Estimates, from a fitted model

# ML-estimated melting point T_m [K]; ML-estimated polycrystalline bulk modulus [GPa]; ML-estimated heat of formation [eV/atom]; ML-estimated volume per atom [Å³]; ML-estimated highest phonon frequency [cm-1]
Cr2PbGeSe6 [R3] is 1138, 43, -0.55, 23.2, 320
DyHg₂PCl₃ is 849, 35, -1.31, 26.0, 390
CI₂ is 483, 12, 0.46, 32.4, 830
Zr₃N₂ (zirconium nitride) is 2622, 190, -1.63, 14.41, 530
intermetallic YBa₃ is 991, 12, 0.05, 52.9, 110
intermetallic Sn₄Rh [I4₁/acd] is 962, 90, -0.31, 22.7, 190
intermetallic DyZr₄ [P4/mbm] is 1657, 76, -0.04, 24.7, 170
Rb₂Se₂ (rubidium selenide) is 883, 16, -1.09, 39.7, 220